Machine-learning estimates for real and hypothetical materials (not first-principles results).

Crystal; Space group; Functional; Distance to the next valence band [eV]
tetragonal HfSnO4; I41/a, tetragonal; ML-r2SCAN; 0.000
orthorhombic RbBi2Ag3Se5; Cmcm, orthorhombic; ML-r2SCAN+rVV10; 0.067
orthorhombic Sr5Al2Si2N8; Pbcn, orthorhombic; ML-r2SCAN; 0.001
triclinic C11H11NOW2; P-1, triclinic; ML-r2SCAN+rVV10; 0.035